Estimated by a model fitted to DFT

orthorhombic Cu2SnTe3(101) on top of C15 MgCu2(111) / ML-r2SCAN+rVV10 / work of interfacial separation: 1.5 J/m²
rhombohedral Cs2O(10-14) on top of rhombohedral RbTmO2(10-11) / ML-r2SCAN+rVV10 / work of interfacial separation: 0.5 J/m²